Machine-learning estimates for real and hypothetical materials (not calculations).

[ML-r2SCAN] GeO in Fm-3m, neutral Ge vacancy defect, Ge-rich: formation energy = -0.11 eV
[ML-r2SCAN] YScO3 in P63cm, neutral Y vacancy, Y-rich: formation energy = 14.42 eV
[ML-r2SCAN] Mn4Al11 in P-1, neutral Al vacancy, Al-rich: formation energy = 1.58 eV
[ML-r2SCAN] ZnMg3Sr in P2_1/m, neutral Zn vacancy defect, Zn-rich: formation energy = 0.74 eV